Surrogate-model predictions

Calculations on fcc Ag(111) grown on orthorhombic BaBr₂(001) with ML-estimated r2SCAN+rVV10 (remark: this method failed a lab check: work of separation) yield a work of separation W_sep of 0.49 J/m2.
With ML-estimated r2SCAN+rVV10, we obtain for bcc Ta(110) grown on orthorhombic V₂B₃(111) a work of separation W_sep of 4.89 J/m2.
With ML-estimated r2SCAN+rVV10, we obtain for P-62m Pd2Si(10-10) on P6/mmm LaCu2(10-11) a work of separation W_sep of 2.67 J/m2.
Calculations on B2 HoMg(100) grown on monoclinic Hf₂Te(001) with ML-estimated r2SCAN+rVV10 yield a work of separation W_sep of 1.78 J/m2.
Calculations on rhombohedral In₆WO₁₂(0001) grown on rhombohedral KLaTe₂(011̄2) with ML-estimated r2SCAN+rVV10 yield a work of separation W_sep of 0.96 J/m2.
With ML-estimated r2SCAN+rVV10, we obtain for rhombohedral Pd₂₀Te₇(112̄0) grown on hexagonal NiSb(0001) a work of separation W_sep of 2.96 J/m2.
Calculations on cubic SrTiO₃(100) grown on cubic Li₂S(110) with ML-estimated r2SCAN+rVV10 yield a work of separation W_sep of 1.13 J/m2.
Calculations on cubic BaNbO₃(100) grown on ZrSi2-type HfGe₂(010) with ML-estimated r2SCAN+rVV10 yield a work of separation W_sep of 2.11 J/m2.
With ML-estimated r2SCAN+rVV10, we obtain for rhombohedral KSmS₂(0001) grown on vacancy-ordered double perovskite Cs₂ZrCl₆(111) a work of separation W_sep of 0.27 J/m2.
Calculations on body-centered tetragonal In(101) grown on rhombohedral Bi₂Se₃(0001) with ML-estimated r2SCAN+rVV10 (remark: this method failed a lab check: work of separation) yield a work of separation W_sep of 0.45 J/m2.
With ML-estimated r2SCAN+rVV10, we obtain for tetragonal Sn(110) grown on hexagonal LaZn₅(112̄1) a work of separation W_sep of 1.73 J/m2.
Calculations on cubic TaN(100) grown on orthorhombic Cs₂P₃(001) with ML-estimated r2SCAN+rVV10 (remark: this method failed a lab check: work of separation) yield a work of separation W_sep of 0.29 J/m2.